Cs2GdF5 in Pnma by ML-r2SCAN -> elastic stiffness C33 54 GPa